Estimates, from a fitted model

Each compound, then its ML-estimated energy gap [electron-volts]
NaInF<sub>6</sub> (sodium indium fluoride) 3.56
KGaS<sub>1</sub>Se<sub>1</sub> 2.99
Ca<sub>2</sub>TaHoO<sub>6</sub> (calcium tantalum holmium oxide) 4.65
Y<sub>0.93</sub>In<sub>1.07</sub>O<sub>3</sub> (yttrium indium oxide) [Ia-3, #206] 3.71
LaDySe<sub>3</sub> (lanthanum dysprosium selenide) 1.52
Ca2Sn4O9F2 4.04
GaH<sub>3</sub> (gallium hydride) [C2/m, #12] 5.52
ScCuPdS<sub>3</sub> (scandium copper palladium sulfide) 1.01
InAs0.73Sb0.27 0.19
Ba<sub>2</sub>DyVO<sub>6</sub> (barium dysprosium vanadium oxide) 2.72
Mo<sub>0.3</sub>Mn<sub>0.7</sub>S<sub>2</sub> (molybdenum manganese sulfide) 1.34
Na<sub>9</sub>V<sub>13.23</sub>Fe<sub>0.77</sub>O<sub>35</sub> (sodium vanadium iron oxide) 0.99
Na<sub>2</sub>AgH<sub>3</sub>O<sub>3</sub> 3.66
La2Ga0.03Zr0.97S5 1.97
LaSeI 2.93
Y0.8Dy0.2VO4 3.66
Cd<sub>0.94</sub>Zn<sub>0.06</sub>Te (cadmium zinc telluride) 1.54
Sn<sub>3</sub>N<sub>3.98</sub>O<sub>0.02</sub> 1.71
Cs<sub>2</sub>HfI<sub>5</sub>Br 2.73
CdCu<sub>2</sub>I<sub>4</sub> (cadmium copper iodide) 2.80
In0.79Ga0.21As 0.53
Sr<sub>2</sub>Sn<sub>0.9</sub>Ba<sub>0.1</sub>S<sub>4</sub> (strontium tin barium sulfide) 2.48
BaSiSnTe<sub>3</sub>Se 1.30
LiCa<sub>3</sub>TaO<sub>6</sub> (lithium calcium tantalum oxide) 4.82
NdBTe<sub>3</sub> 0.93
Ba<sub>3</sub>Te<sub>2</sub>I<sub>2</sub> 3.26
EuSiCdO<sub>4</sub> 3.04
Zn0.02In0.98Te0.02As0.98 0.53
Ga<sub>0.64</sub>In<sub>0.36</sub>As<sub>0.35</sub>P<sub>0.65</sub> 1.77
Li<sub>2</sub>Sr<sub>0.96</sub>Co<sub>0.04</sub>GeS<sub>4</sub> 3.25
CuGd(PS<sub>3</sub>)<sub>2</sub> 2.48
Al0.05Ga0.95Sb 0.78